Estimated by a model fitted to DFT

| Formula | Symmetry | System | Functional | Remark | Result |
|---|---|---|---|---|---|
| 4H-SiC | P63mc | vacancy of Si next to interstitial Mn | ML-predicted HSE | shallow levels aren't counted | (+/0) defect level above the top of the valence band 1.04 eV |
| Ge | - | defect pair of an interstitial beryllium atom and an interstitial fluorine atom | surrogate HSE | - | binding energy (positive means attraction) for Be_i^2+ + F_i^- → (Be_i-F_i)^+ 1.07 eV |
| indium phosphide InP | - | defect pair of arsenic incorporated on the indium sublattice and sulfur incorporated on the phosphorus sublattice | ML-predicted HSE | - | binding energy (positive means attraction) for As_In^0 + S_P^+ → (As_In-S_P)^+ 0.71 eV |
| C | Fd-3m, No. 227 | defect pair of oxygen on a lattice site and an interstitial copper atom | ML-estimated HSE | shallow levels aren't counted | (+/0) defect level above the top of the valence band 2.06 eV |
| tetragonal ZrO2 | - | migration of the aluminum interstitial, triply positive | ML-predicted HSE | - | migration barrier 2.21 eV |
| polar orthorhombic HfO2 | Pca21, No. 29 | defect pair of lanthanum incorporated on the hafnium sublattice and an interstitial manganese atom | estimated HSE | shallow levels aren't counted | (3+/2+) defect level above the top of the valence band 1.65 eV |
| quartz (SiO2) | P3221, No. 154 | defect pair of antisite silicon on the oxygen sublattice and an interstitial nitrogen atom | ML-estimated HSE | - | binding energy (positive means attraction) for Si_O^+ + N_i^+ → (Si_O-N_i)^2+ 4.55 eV |
| α-quartz GeO2 | P3121, No. 152 | defect pair of an oxygen vacancy and an interstitial lithium atom | surrogate HSE | - | binding energy (positive means attraction) for E_F at the CBM 0.56 eV |
| β-Si3N4 | P63/m | As on Si's site next to Si on N's site | surrogate HSE | shallow levels aren't counted | (2+/0) defect level above the top of the valence band 1.82 eV |
| Si | - | defect pair of tellurium on a lattice site and an interstitial copper atom | ML-HSE | shallow levels aren't counted | (+/0) defect level above the top of the valence band 1.01 eV |
| rutile TiO2 | - | migration of the manganese interstitial, triply positive | ML-estimated r²SCAN | - | migration barrier 1.08 eV |
| gallium nitride GaN | - | defect pair of tellurium incorporated on the nitrogen sublattice and an interstitial nickel atom | ML-HSE | - | binding energy (positive means attraction) for E_F at midgap -0.03 eV |
| hafnium zirconium oxide HfZrO4 | Pc, No. 7 | defect pair of tantalum incorporated on the hafnium sublattice and antisite zirconium on the oxygen sublattice, chemically ordered alloy | ML-HSE | - | binding energy (positive means attraction) for E_F at the CBM 1.22 eV |
| rhombohedral AlLaO3 | - | defect pair of zinc incorporated on the lanthanum sublattice and an oxygen vacancy | ML-HSE | - | binding energy (positive means attraction) for Zn_La^- + V_O^2+ → (Zn_La-V_O)^+ 0.96 eV |
| monoclinic Ga2O3 | - | defect pair of an interstitial lithium atom and an interstitial nickel atom | ML-estimated HSE | shallow levels aren't counted | (3+/2+) defect level above the top of the valence band 2.15 eV |
| zinc telluride ZnTe | - | migration of the aluminum interstitial, triply positive | ML-predicted HSE | - | migration barrier 1.14 eV |